Machine-learning estimates, not calculations

P4/nmm TaMoN(001) on I4/m Ba2CaWO6(110) | estimated r²SCAN+rVV10 (remark: this method failed a lab check: work of separation) | interfacial work of separation 1.98 J/m²
P-6m2 ZrTe(11-20) on a P6₄22 TaSi₂(10-10) substrate | estimated r²SCAN+rVV10 | interfacial work of separation 2.55 J/m²
R-3m RbLuS₂(10-14) on an I4/mmm Bi₂O₂Se(103) substrate | estimated r²SCAN+rVV10 | interfacial work of separation 0.94 J/m²
Pm-3m YAg(110) on a P-31c Ti₃O(0001) substrate | estimated r²SCAN+rVV10 | interfacial work of separation 2.98 J/m²
Ccce AuSn4(001) on F-43m BAs(111)B | estimated r²SCAN+rVV10 (remark: this method failed a lab check: work of separation) | interfacial work of separation 1.45 J/m²
P6₃/mmc Hf₂S(0001) on a P6₃/mmc Ti₃AlC₂(0001) substrate | estimated r²SCAN+rVV10 | interfacial work of separation 3.64 J/m²
Pm-3m YZn(110) on a Cmcm ZrSi₂(021) substrate | estimated r²SCAN+rVV10 | interfacial work of separation 2.51 J/m²
Ta(110) on a CoO-terminated PtCoO₂(01−11) substrate | estimated r²SCAN+rVV10 (remark: this method has passed no lab check, and failed one on pairs that react) | interfacial work of separation 4.28 J/m²
P6₃/mmc Re(0001) on a Pm-3m SrMg(100) substrate | estimated r²SCAN+rVV10 | interfacial work of separation 2.54 J/m²
Tl(0001) on an OsB₂(210) substrate | estimated r²SCAN+rVV10 (remark: this method has passed no lab check, and failed one on pairs that react) | interfacial work of separation 1.56 J/m²
P6₃/mmc Ru(10-10) on a P6₃/mmc Be(0001) substrate | estimated r²SCAN+rVV10 | interfacial work of separation 4.61 J/m²
P6₃/mmc AuSn(0001) on a Pm-3m NbRh₃(100) substrate | estimated r²SCAN+rVV10 | interfacial work of separation 3.43 J/m²
P-3m1 Ag₂F(10-10) on a Cmcm YGe₃(001) substrate | estimated r²SCAN+rVV10 | interfacial work of separation 1.85 J/m²
Pbcn FeAl3Si2(001) on R32 Ni3Se2(10-11) | estimated r²SCAN+rVV10 | interfacial work of separation 2.5 J/m²
Fm-3m LaTe(100) on a P6₃/mmc V₂AlC(0001) substrate | estimated r²SCAN+rVV10 | interfacial work of separation 2.14 J/m²
Im-3m Li(110) on I4/mcm Ni2B(110) | estimated r²SCAN+rVV10 | interfacial work of separation 2.86 J/m²
P6₃/mmc Hf(0001) on a P6₃/mmc ScTe(10-10) substrate | estimated r²SCAN+rVV10 | interfacial work of separation 1.48 J/m²
Pmmn Cu₃Sn(100) on an Im-3m Fe(110) substrate | estimated r²SCAN+rVV10 | interfacial work of separation 3.5 J/m²
P6₃/mmc Be(0001) on a P2₁/m Ta₂Se₃(10-1) substrate | estimated r²SCAN+rVV10 | interfacial work of separation 0.42 J/m²
Pnma SrRuO₃(010) on a Pm-3m PbTiO₃(100) substrate | estimated r²SCAN+rVV10 (remark: this method failed a lab check: work of separation) | interfacial work of separation 2.9 J/m²
Pm-3m TbZn(100) on F-43m ZnS(100) | estimated r²SCAN+rVV10 (remark: this method failed a lab check: work of separation) | interfacial work of separation 2.81 J/m²
Fd-3m LuRh₂(110) on a P4/mbm Nb₃B₂(110) substrate | estimated r²SCAN+rVV10 | interfacial work of separation 4.78 J/m²
Fm-3m Co₂MnSn(111) on a P6₃/mmc Ru(10-10) substrate | estimated r²SCAN+rVV10 | interfacial work of separation 4.85 J/m²
Cr(110) on a SnO₂(101) substrate | estimated r²SCAN+rVV10 (remark: this method failed a lab check: a work of adhesion's change between two substrates) | interfacial work of separation 3.74 J/m²